Machine-learning estimates, not calculations

Task: estimate the ML-r²SCAN+rVV10 result for a film of ruthenium(0001) on beryllium(0001).
Answer: work of interfacial separation 4.8 J/m²

Q: What does ML-r²SCAN+rVV10 give for a film of platinum ditelluride (0001) on BaCu$_{2}$Se$_{2}$(101) (remark: this method failed a lab check: work of separation)?
A: The work of interfacial separation is 0.5 J/m².

Q: What does ML-r²SCAN+rVV10 give for a film of Mo$_{2}$GaC(10$\bar{1}$2) on thallium(0001)?
A: The work of interfacial separation is 1.7 J/m².

Q: What does ML-r²SCAN+rVV10 give for a film of potassium(100) on yttrium scandate (100) (remark: this method failed a lab check: work of separation)?
A: The work of interfacial separation is 0.5 J/m².

Task: estimate the ML-r²SCAN+rVV10 result for a film of HfIr$_{3}$(100) on HfMo$_{2}$(100).
Answer: work of interfacial separation 6.3 J/m²

Task: estimate the ML-r²SCAN+rVV10 result for a film of KErS$_{2}$(10$\bar{1}$4) on orthorhombic cesium lead bromide (010).
Answer: work of interfacial separation 0.6 J/m²

Task: estimate the ML-r²SCAN+rVV10 result for P63/mmc Ru(10-11) on Fm-3m NbN(100).
Answer: work of interfacial separation 3.7 J/m²

Task: estimate the ML-r²SCAN+rVV10 result for a film of LaZn(100) on boron phosphide (110) (remark: this method failed a lab check: work of separation).
Answer: work of interfacial separation 2.4 J/m²

Task: estimate the ML-r²SCAN+rVV10 result for a film of thorium monoselenide (100) on silicon(100) (remark: this method failed a lab check: work of separation).
Answer: work of interfacial separation 1.7 J/m²

Task: estimate the ML-r²SCAN+rVV10 result for a film of AlInAs$_{2}$(112) [zincblende (110)] on AlInP$_{2}$(100) [zincblende (110)].
Answer: work of interfacial separation 1.9 J/m²

Task: estimate the ML-r²SCAN+rVV10 result for a film of BaNb$_{4}$O$_{6}$(001) on LiGa(110).
Answer: work of interfacial separation 1.3 J/m²

Q: What does ML-r²SCAN+rVV10 give for a film of rhenium(10$\bar{1}$0) on YbHg(100)?
A: The work of interfacial separation is 2.9 J/m².

Q: What does ML-r²SCAN+rVV10 give for a film of thorium monoselenide (100) on beryllium selenide (100) (remark: this method failed a lab check: work of separation)?
A: The work of interfacial separation is 0.7 J/m².

Task: estimate the ML-r²SCAN+rVV10 result for a film of platinum(111) on zirconium(10$\bar{1}$1).
Answer: work of interfacial separation 5.7 J/m²

Q: What does ML-r²SCAN+rVV10 give for Ga(010) on BaF2(111) (fluorite structure) (remark: this method failed a lab check: a work of adhesion's change between two substrates)?
A: The work of separation (WoS) is 0.4 J/m².

Q: What does ML-r²SCAN+rVV10 give for a film of Ba$_{3}$GeO(010) on Cd$_{2}$GeAs$_{4}$(001)?
A: The work of interfacial separation is 1 J/m².

Task: estimate the ML-r²SCAN+rVV10 result for a film of indium(110) on Nb$_{3}$Au(110).
Answer: work of interfacial separation 3.1 J/m²

Task: estimate the ML-r²SCAN+rVV10 result for P42/mnm IrO2(101) on P6/mmm LaGa2(0001).
Answer: work of interfacial separation 4.2 J/m²

Q: What does ML-r²SCAN+rVV10 give for a film of neodymium monoselenide (100) on niobium carbide (100)?
A: The work of interfacial separation is 1.3 J/m².

Q: What does ML-r²SCAN+rVV10 give for lead(111) on O-terminated delafossite-type PtCoO$_{2}$(01$\bar{1}$1) (remark: this method has passed no lab check, and failed one on pairs that react)?
A: The work of separation (WoS) is 1.7 J/m².

Task: estimate the ML-r²SCAN+rVV10 result for R-3m Ti8C5(0001) on P21/m MoTe2(001).
Answer: work of interfacial separation 2.3 J/m²

Task: estimate the ML-r²SCAN+rVV10 result for a film of manganese telluride (10$\bar{1}$2) on praseodymium oxysulfide (01$\bar{1}$1).
Answer: work of interfacial separation 0.6 J/m²

Task: estimate the ML-r²SCAN+rVV10 result for a film of dicobalt silicide (001) on ferroelectric orthorhombic hafnium oxide (110) (remark: this method failed a lab check: work of separation).
Answer: work of interfacial separation 2.4 J/m²

Q: What does ML-r²SCAN+rVV10 give for R-3m Bi(0001) on I4/mcm AgAuF4(112) (remark: this method failed a lab check: work of separation)?
A: The work of interfacial separation is 0.7 J/m².

Q: What does ML-r²SCAN+rVV10 give for P-6m2 TaN(11-20) on Pm-3n Nb3Sn(111)?
A: The work of interfacial separation is 3.7 J/m².

Task: estimate the ML-r²SCAN+rVV10 result for a film of ruthenium aluminide (111) on zirconium digermanide (021).
Answer: work of interfacial separation 4.2 J/m²

Q: What does ML-r²SCAN+rVV10 give for a film of trivanadium silicide (110) on PrMg(111)?
A: The work of interfacial separation is 3 J/m².

Task: estimate the ML-r²SCAN+rVV10 result for a film of dicobalt boride (101) on platinum(110).
Answer: work of interfacial separation 5 J/m²

Q: What does ML-r²SCAN+rVV10 give for Imm2 Cu2GeTe3(121) on P63/mmc Re(0001)?
A: The work of interfacial separation is 2.4 J/m².

Task: estimate the ML-r²SCAN+rVV10 result for a film of Ba$_{2}$ZnO$_{3}$(001) on palladium disulfide (001).
Answer: work of interfacial separation 0.6 J/m²

Q: What does ML-r²SCAN+rVV10 give for a film of Ba$_{3}$In$_{2}$O$_{6}$(001) on cobalt(II) fluoride (100)?
A: The work of interfacial separation is 0.7 J/m².

Task: estimate the ML-r²SCAN+rVV10 result for Ccce AuSn4(110) on P-62m Pd2Si(10-10).
Answer: work of interfacial separation 2.2 J/m²